Calculated results with some random noise added

{"compound": "hafnium zirconate (HfZrO4)", "space_group": "Pc", "system": "V_O–C_O center, an ordered alloy", "method": "approximate HSE06", "Ec − ε(0/2-) [eV]": 1.09}
{"compound": "3C-carborundum", "space_group": "F-43m", "system": "N_C–B_C center", "method": "approximate HSE06", "E_bind (> 0 is attractive) for B_C^{0} + N_C^{+} -> (B_C-N_C)^{+} [eV]": -0.09}
{"compound": "hafnium dioxide (HfO2)", "space_group": "Pca21", "system": "F_O–C_O center", "method": "approximate HSE06", "E_bind (> 0 is attractive) for n-type limit, EF = Ec [eV]": 0.22}
{"compound": "monoclinic zirconium oxide", "system": "Nb_Zr–N_O center", "method": "approximate HSE06", "ε(0/-) − Ev [eV]": 4.34}
{"compound": "alpha-aluminium oxide", "system": "O_i–Cl_O center", "method": "approximate HSE06", "remark": "Cl_O–O_i(+5) can rearrange into a lower defect; Cl_O–O_i(+5) has rearranged away from the named sites; Cl_O–O_i(+5) may not be converged", "ε(5+/2+) − Ev [eV]": 0.29}
{"compound": "gallium(III) nitride (GaN)", "system": "S_N–O_N center", "method": "approximate HSE06", "ε(2+/0) − Ev [eV]": 3.57}